Learned estimates of DFT results for real and hypothetical materials (not first-principles results).

[ML-r2SCAN+rVV10 with HSE06 band edges] TiAl(101) deposited on BaF2(110): Schottky barrier to the conduction band = 2.37 eV